Approximate values from a learned model for materials that may not exist (not simulated directly).

With ML-r2SCAN+rVV10, we obtain for the Ba<sub>2</sub>ZnN<sub>2</sub> (001)/RbIO<sub>3</sub> (11-20) interface a shortest distance across of 2.5 Å.
Calculations on the Ni<sub>3</sub>Ge (100)/TiSi (110) interface with ML-r2SCAN+rVV10 yield a shortest distance across of 2.2 Å.
Calculations on the CuAl<sub>2</sub> (110)/Au (100) interface with ML-r2SCAN+rVV10 yield a shortest distance across of 2.5 Å.
Calculations on the SrSn (010)/β-W (110) interface with ML-r2SCAN+rVV10 yield a shortest distance across of 2.8 Å.
Calculations on the ferroelectric orthorhombic HfO<sub>2</sub> (110)/Ba<sub>2</sub>ZrO<sub>4</sub> (001) interface with ML-r2SCAN+rVV10 yield a shortest distance across of 2.0 Å.
Calculations on Pm-3m PrHg(111) on Pmc21 ScAlN2(110) [wurtzite (10-10)] with ML-r2SCAN+rVV10 yield a shortest distance across of 2.4 Å.
With ML-r2SCAN+rVV10, we obtain for the CrN (100)/CoGa (110) interface a shortest distance across of 2.0 Å.
With ML-r2SCAN+rVV10, we obtain for P21/c Ba2TiO4(001) on C2/c Bi2Se3O10(110) a shortest distance across of 2.0 Å.
With ML-r2SCAN+rVV10, we obtain for the PbSe (110)/NaCl (100) interface a shortest distance across of 3.1 Å.
Calculations on the KBiS<sub>2</sub> (10-14)/monoclinic Ga<sub>2</sub>O<sub>3</sub> (100) interface with ML-r2SCAN+rVV10 yield a shortest distance across of 2.5 Å.
With ML-r2SCAN+rVV10, we obtain for the Ca<sub>3</sub>VN<sub>3</sub> (100)/FeF<sub>2</sub> (110) interface a shortest distance across of 2.1 Å.
With ML-r2SCAN+rVV10, we obtain for the Pt (100)/MgGeAs<sub>2</sub> (001) interface a shortest distance across of 2.4 Å.
With ML-r2SCAN+rVV10, we obtain for P63/mmc Zr3Al3C5(0001) on Cmcm LaRh(010) a shortest distance across of 2.4 Å.
Calculations on Pm-3m RuAl(100) on Pmc21 ScAlN2(110) [wurtzite (10-10)] with ML-r2SCAN+rVV10 yield a shortest distance across of 2.0 Å.
Calculations on the RuAs<sub>2</sub> (010)/KTaO<sub>3</sub> (110) interface with ML-r2SCAN+rVV10 yield a shortest distance across of 1.9 Å.
Calculations on Fm-3m Na2Se(111) on R3m BaTiO3(11-20) with ML-r2SCAN+rVV10 yield a shortest distance across of 2.2 Å.
With ML-r2SCAN+rVV10, we obtain for the tetragonal ZrO<sub>2</sub> (100)/SiGe (110) interface a shortest distance across of 1.7 Å.
With ML-r2SCAN+rVV10, we obtain for R-3m Bi2Te2Se(0001) on Fm-3m Cu(110), fit 3 a shortest distance across of 2.5 Å.
With ML-r2SCAN+rVV10, we obtain for C2/c ZnSiO3(100) on I-4 Cu2ZnGeTe4(001) a shortest distance across of 1.9 Å.
With ML-r2SCAN+rVV10, we obtain for the WS<sub>2</sub> (0001)/InGaSb<sub>2</sub> (100) [zincblende (110)] interface a shortest distance across of 3.4 Å.
With ML-r2SCAN+rVV10, we obtain for the Sc<sub>2</sub>O<sub>2</sub>S (0001)/SnO (001) interface a shortest distance across of 3.3 Å.
Calculations on the ScAlN<sub>2</sub> (010) [wurtzite (10-10)]/GeS (001) interface with ML-r2SCAN+rVV10 yield a shortest distance across of 1.9 Å.
Calculations on the GeS (001)/CdSnP<sub>2</sub> (110) interface with ML-r2SCAN+rVV10 yield a shortest distance across of 2.3 Å.
With ML-r2SCAN+rVV10, we obtain for the PtSe<sub>2</sub> (0001)/BeF<sub>2</sub> (01-11) interface, coincidence cell 2 a shortest distance across of 2.8 Å.